Au(001) on Ca-ended CaTiO3(010) (orthorhombic perovskite structure) | ML-r2SCAN+rVV10 with HSE06 band edges | electron barrier: 1.9 eV
AlₓGa₁₋ₓP (x = 0.75)/GaAs heterostructure on GaAs(001) | ML-HSE06+SOC (remark: this method failed a lab check) | electron barrier from the first layer into the second: 0.2 eV
Mn4Si7 (P-4c2) | ML-DFT-r2SCAN (remark: without LO-TO splitting) | highest zone-center phonon frequency: 540 cm-1
tetragonal VSr₃O₅ (P-4m2, no. 115) | ML-r2SCAN+U | bulk modulus: 87 GPa
monoclinic AsPO₄ (P2/m, no. 10) | ML-DFT-r2SCAN | hole mass: 1.8 m_e
tetragonal SnPtO (P4₂/mmc, no. 131), (102) slab | ML-r2SCAN+rVV10 | work function: 4.8 eV
double-layer MgAg₃Cl₂(OH)₆ | ML-r2SCAN+rVV10 (remark: this method failed a lab check) | work of separation: 0.60 J/m²
Cs2Li14Si3O14 (Immm), Si vacancy, in the growth that favours it most | ML-r2SCAN with HSE06 band edges (remark: further charges may be stable) | formation energy with Fermi level in mid gap: 3.2 eV